Estimates, from a fitted model

Columns: ML-estimated Poisson's ratio; ML-estimated volume per atom V₀ [Å³]
Dy0.8CoMg4.2 (F-43m) = 0.25 21.1
YCu2Si1.4P0.6 = 0.25 15.62
Nb3AlO9 = 0.28 12.09
HfZr2F12 = 0.29 12.56
Ti3Si0.1Ge0.9C2 = 0.20 12.23
Ba1.84Ca0.16H8SnO8 = 0.28 10.71
Mg3Al2Ge3O12 = 0.28 9.87
CuGeS2 = 0.29 19.23